Predictions of a model fitted to DFT for known or invented materials

PtCoO2 (11-20) (R-3m) with a MnPt (001) (P4/mmm) overlayer by ML-r2SCAN+rVV10 (remark: this method failed a lab check) => work of separation 3.34 J/m²
Fd-3m C(110) on R-3m B6As(10-11) by ML-r2SCAN+rVV10 (remark: this method failed a lab check) => work of separation 4.19 J/m²
CaMg2Sb2 (0001) (P-3m1) with an AlGaAs2 (112) (P-4m2) [zincblende (110)] overlayer by ML-r2SCAN+rVV10 (remark: this method failed a lab check) => work of separation 0.69 J/m²
Pnma CaTiO3(100) on I41/a BaMoO4(001) by ML-r2SCAN+rVV10 (remark: this method failed a lab check) => work of separation 1.07 J/m²
AlN (0001)A (P6_3mc) with a KErS2 (10-11) (R-3m) overlayer by ML-r2SCAN+rVV10 (remark: this method failed a lab check) => work of separation 1.46 J/m²
P4/mmm PdHg(101) on Im-3m Fe(111) by ML-r2SCAN+rVV10 (remark: this method failed a lab check) => work of separation 2.92 J/m²
Fe (110) (Im-3m) with a PbF2 (110) (Fm-3m) overlayer by ML-r2SCAN+rVV10 (remark: this method failed a lab check) => work of separation 1.37 J/m²
Fm-3m Ag(110) on P-3m1 Ni2In3(10-10) by ML-r2SCAN+rVV10 (remark: this method failed a lab check) => work of separation 2.18 J/m²
SrTiO3 (100) (Pm-3m) with a LaCu2 (0001) (P6/mmm) overlayer, lattice match 2 by ML-r2SCAN+rVV10 (remark: this method failed a lab check) => work of separation 2.25 J/m²
Fm-3m TiC(100) on F-43m GaSb(110) by ML-r2SCAN+rVV10 (remark: this method failed a lab check) => work of separation 0.85 J/m²
PtSe2 (0001) (P-3m1) with a BaSi2O5 (100) (Pnma) overlayer by ML-r2SCAN+rVV10 (remark: this method failed a lab check) => work of separation 0.28 J/m²
SiO2 (110) (I-42d) with a Ta2C (01-11) (P-3m1) overlayer by ML-r2SCAN+rVV10 (remark: this method failed a lab check) => work of separation 2.21 J/m²
R-3m AgScO2(01-12) on Cmce P(010) by ML-r2SCAN+rVV10 (remark: this method failed a lab check) => work of separation 0.47 J/m²
WB (001) (I4_1/amd) with a Zr3Ge (100) (P4_2/n) overlayer by ML-r2SCAN+rVV10 (remark: this method failed a lab check) => work of separation 4.11 J/m²
HfO2 (111) (Fm-3m) with a TaO2 (100) (P4_2/mnm) overlayer by ML-r2SCAN+rVV10 (remark: this method failed a lab check) => work of separation 1.98 J/m²
Fd-3m HfMo2(111) on R-3m CsICl2(01-12) by ML-r2SCAN+rVV10 (remark: this method failed a lab check) => work of separation 2.46 J/m²
MgO (100) (Fm-3m) with a TmAu (110) (Pm-3m) overlayer by ML-r2SCAN+rVV10 (remark: this method failed a lab check) => work of separation 0.93 J/m²
R-3m CsICl2(10-11) on Pna21 CdP2(100) by ML-r2SCAN+rVV10 (remark: this method failed a lab check) => work of separation 0.51 J/m²
SrS2 (112) (I4/mcm) with a SrZnO2 (101) (Pnma) overlayer by ML-r2SCAN+rVV10 (remark: this method failed a lab check) => work of separation 1.13 J/m²
CdCl2 (0001) (R-3m) with a BeTe (110) (F-43m) overlayer by ML-r2SCAN+rVV10 (remark: this method failed a lab check) => work of separation 0.17 J/m²
Mg3P2 (100) (Ia-3) with a CsCl (100) (Pm-3m) overlayer by ML-r2SCAN+rVV10 (remark: this method failed a lab check) => work of separation 0.61 J/m²
MoS2 (0001) (P6_3/mmc) with a PdSe2 (001) (Pbca) overlayer by ML-r2SCAN+rVV10 (remark: this method failed a lab check) => work of separation 0.34 J/m²
LaMg (100) (Pm-3m) with a NiSi (001) (Pnma) overlayer by ML-r2SCAN+rVV10 (remark: this method failed a lab check) => work of separation 3.12 J/m²
FeP2 (101) (Pnnm) with a Co (100) (Fm-3m) overlayer by ML-r2SCAN+rVV10 (remark: this method failed a lab check) => work of separation 3.77 J/m²